Compound; Space group; Method; Remark; Result
SrZr0.25Ti0.75O3/PbTiO3 on SrTiO3(001); -; an ML model of a dielectric-dependent hybrid+SOC; this method failed a lab check; ΔEc (PbTiO3 relative to SrZr0.25Ti0.75O3) -0.15 eV
tetragonal AgRhS2; P4/mmm; ML-r2SCAN+rVV10; -; G-modulus 24.9 GPa
N-terminated diamond(100)/PtIn2 interface; -; ML-r2SCAN with HSE06 band edges; this method failed a lab check; Schottky barrier height for electrons 3.38 eV
Fm-3m TiC(100)/F-43m GaN(100), lattice match 2; -; ML-r2SCAN+rVV10; this method failed a lab check; work of separation W_sep 3.14 J/m2
triclinic SrDyFe4O7; P1; ML-r2SCAN+U and HSE06; -; high-frequency dielectric constant 4.40
glassy 79.3SiO2·7.3P2O5·8.9MgO·4.5K2O; -; ML-r²SCAN; a learned potential made the glass; static dielectric constant ε0 4.60
cubic Nd3Bi5O12; I-43m; ML-HSE; -; high-frequency dielectric constant 4.53
amorphous Y21S33Te46; -; ML-r²SCAN; a learned potential made the glass; static dielectric constant ε0 24.1